ML-HSE06 predicts that MgZn$_2$F$_6$ (magnesium zinc fluoride) [Pnma] has an estimated band gap of 6.86 eV.
ML-HSE06 predicts that CrTiWO$_6$ (chromium titanium tungsten oxide) [P4$_2$nm] has an estimated band gap of 1.43 eV.
ML-HSE06 gives Ca$_{11}$Fe$_2$O$_{13}$ (calcium iron oxide) [Immm] an estimated band gap of 3.29 eV.
ML-HSE06 predicts that Mg$_2$VNi$_3$Sb$_3$ (magnesium vanadium nickel antimonide) [Cc] has an estimated band gap of 0.56 eV.
ML-HSE06 predicts that NaGeSe(PSe$_4$) [C2/c] has an estimated band gap of 1.81 eV.
ML-HSE06 gives Ge3H10Cu2N14 [P-1] an estimated band gap of 2.79 eV.
ML-HSE06 predicts that RbK2LiF4 [Cmcm] has an estimated band gap of 8.17 eV.
ML-HSE06 gives C$_{10}$H$_{13}$BiBr$_2$O$_2$ [P-1] an estimated band gap of 4.08 eV.
ML-GW (G0W0 from r²SCAN) predicts that SrSc2SiO6 [P212121] has an estimated band gap of 7.20 eV.
ML-DD-RSH-CAM with spin-orbit coupling predicts that C$_8$H$_{20}$AlNO [P-1] has an estimated band gap of 8.53 eV.
ML-HSE06 gives RbAlO$_3$ (rubidium aluminum oxide) [Pm-3m] an estimated band gap of 3.42 eV.
ML-HSE06 gives Lu$_7$InTe$_8$O$_{28}$ [P2$_1$/c] an estimated band gap of 4.23 eV.
ML-HSE06 gives Sc10SiSnTe4Se5 [R-3m] an estimated band gap of 0.00 eV.
ML-HSE06 predicts that BaZrSe$_3$ (barium zirconium selenide) [P6$_3$/mmc] has an estimated band gap of 0.00 eV.
ML-HSE06 gives CsClO2 [Cmcm] an estimated band gap of 4.19 eV.
ML-G0W0 with spin-orbit coupling predicts that Ni2P2O7 [C2/m] has an estimated band gap of 5.83 eV.
ML-HSE06 predicts that Ho3Lu3WO12 [P321] (remark: 4f levels left out) has an estimated band gap of 4.38 eV.
ML-HSE06 gives ordered Ba0.5Sr0.5ZrTe0.25Se0.25S2.5 [P-42m, tetragonal] an estimated band gap of 0.96 eV.
ML-G0W0 with spin-orbit coupling predicts that Ag$_2$Ga$_2$Te$_3$S [C2] has an estimated band gap of 1.36 eV.
ML-HSE06 predicts that Rb$_3$TeS$_2$ [P-62m] has an estimated band gap of 1.49 eV.
ML-HSE06 predicts that C$_6$H$_6$NaSbF$_4$N$_4$ [Pc] has an estimated band gap of 5.01 eV.
ML-HSE06 gives C$_6$H$_4$AlN$_3$O$_4$S [P-1] an estimated band gap of 3.80 eV.
ML-HSE06 predicts that BiMgF5 [P1] has an estimated band gap of 6.39 eV.
ML-HSE06 gives LiFe$_5$O$_2$N$_4$ [Pmc2$_1$] an estimated band gap of 2.07 eV.
ML-HSE06 predicts that La$_2$CaPdO$_6$ (lanthanum calcium palladium oxide) [R3] has an estimated band gap of 3.48 eV.
ML-HSE06 gives Fe2NiTe4 [C2/m] an estimated band gap of 0.00 eV.
ML-HSE06 gives MnC3Br2F9 [P1] an estimated band gap of 5.26 eV.
ML-GW (G0W0 from r²SCAN) gives C$_4$H$_{10}$N$_2$S [P2$_1$/c] an estimated band gap of 6.47 eV.
ML-HSE06 predicts that Hg$_3$ZnTe$_2$S$_3$ [P6$_3$/m] has an estimated band gap of 0.77 eV.
ML-GW (G0W0 from HSE06) gives CaSe$_3$ (calcium selenide) [P-42$_1$m] an estimated band gap of 2.30 eV.
ML-HSE06 predicts that Rb3KAg2Sb2 [Pm] has an estimated band gap of 1.73 eV.
ML-HSE06 gives LiCa$_3$SbO$_6$ [R-3c] an estimated band gap of 5.38 eV.